Surrogate-model predictions

Crystal, Space group, Case, Theory, Result
monoclinic hafnia, -, substitutional lithium on the hafnium site next to substitutional molybdenum on the hafnium site, ML-predicted DFT-HSE06, pair binding energy (positive means attraction) for (Li_Hf–Mo_Hf) (q = -3) formed from Li_Hf (q = -3) + Mo_Hf (q = 0) 0.19 eV
hexagonal tungsten diselenide, "P63/mmc, hexagonal", "diffusion of interstitial sulfur, bulk 2H, q=0", ML-DFT-r2SCAN, migration barrier 1.01 eV